Surrogate-model predictions

Within ML-predicted r2SCAN+rVV10, P42/mnm TiO2(100) on P-4m2 AlGaAs2(100) [zincblende (110)] is found to have an interface separation energy of 0.64 J/m^2.

Within ML-predicted r2SCAN+rVV10, P6/mmm ZrB2(0001) on Pnma FeB(110) is found to have an interface separation energy of 4.13 J/m^2.

LiF(100) (Fm-3m) on ZnS(100) (F-43m) was studied in ML-predicted r2SCAN+rVV10, where its interface separation energy equals 0.41 J/m^2.

Fm-3m Au(111) on P2/c Lu2WO6(101) was studied in ML-predicted r2SCAN+rVV10 (remark: this method failed a lab check: work of separation), where its interface separation energy equals 0.94 J/m^2.